## hexagonal YCu5(0001)/cubic HfO2(111) contact
ML-r2SCAN+rVV10 with HSE06 band edges results
remark: this method failed a lab check
Ec − EF at the interface: 1.28 eV

## cubic RuAl(100)/zinc-blende AlSb(100) contact, coincidence cell 2
ML-r2SCAN+rVV10 with HSE06 band edges results
remark: this method failed a lab check
Ec − EF at the interface: 0.98 eV

## orthorhombic BaPd(010)/orthorhombic GeAsSe(001) contact
ML-r2SCAN+rVV10 with HSE06 band edges results
remark: this method failed a lab check
Ec − EF at the interface: 0.75 eV

## hexagonal MoN(10-10)/orthorhombic Ag2O3(010) contact
ML-r2SCAN+rVV10 with HSE06 band edges results
remark: this method failed a lab check
Ec − EF at the interface: 0.29 eV

## L12 ScRh3(100)/β-TeO3(12-32) contact
ML-r2SCAN+rVV10 with HSE06 band edges results
remark: this method failed a lab check
Ec − EF at the interface: -0.41 eV

## cubic TiN(100)/tetragonal Sr2TiO4(110) contact
ML-r2SCAN+rVV10 with HSE06 band edges results
remark: this method failed a lab check
Ec − EF at the interface: 0.02 eV

## P4/mmm TiAlN2(001) [rock salt (100)] on Cmc21 Al4CO4(110)
ML-r2SCAN+rVV10 with HSE06 band edges results
remark: this method failed a lab check
Ec − EF at the interface: 1.49 eV

## monoclinic Pt3Si(10-1)/cubic SrTiO3(110) contact
ML-r2SCAN+rVV10 with HSE06 band edges results
remark: this method failed a lab check
Ec − EF at the interface: 0.32 eV

## NiAs-type RhTe(10-10)/cubic NaF(100) contact
ML-r2SCAN+rVV10 with HSE06 band edges results
remark: this method failed a lab check
Ec − EF at the interface: 5.01 eV

## fluorite-type NiSi2(110)/rhombohedral Al2O3(0001) contact
ML-r2SCAN+rVV10 with HSE06 band edges results
remark: this method failed a lab check
Ec − EF at the interface: 5.08 eV

## rhombohedral Y2C(0001)/PbFCl-type BaHBr(001) contact
ML-r2SCAN+rVV10 with HSE06 band edges results
remark: this method failed a lab check
Ec − EF at the interface: 0.48 eV

## Fm-3m PtIn2(111) on P-3m1 Cs2PtC2(10-10)
ML-r2SCAN+rVV10 with HSE06 band edges results
remark: this method failed a lab check
Ec − EF at the interface: 1.39 eV